These calculated values have been blurred a little, so none is exact

Task: estimate the approximate HSE06 hybrid DFT result for migration of the Ge interstitial in Y2O3 in Ia-3 (bixbyite, +4 charge state).
Answer: ΔEm for 3D migration 1.68 eV